Surrogate-model predictions

Q: What does ML-r2SCAN+rVV10 give for P-6m2 WC(11-20) on P4/mmm NbRu(101)?
A: The work of separation is 5.01 J/m².

Task: estimate the ML-r2SCAN+rVV10 result for VIr3(111) on top of SrTiN2(001) (remark: this method failed a lab check: work of separation).
Answer: work of separation 1.24 J/m²

Q: What does ML-r2SCAN+rVV10 give for Cu3Au(111) on Ti-ended Ti2AlN(0001) (211 MAX structure) (remark: this method has passed no lab check, and failed one on pairs that react)?
A: The work of separation is 4.27 J/m².

Q: What does ML-r2SCAN+rVV10 give for Au(111) on top of TbAs(100)?
A: The work of separation is 1.57 J/m².